# Machine-learning estimates for materials that may not exist

When amorphous Si₂₈.₅Sc₈O₅₂N₁₁.₄ is calculated with an ML model of a learned potential, the mass per unit volume is 2.66 g/cm3.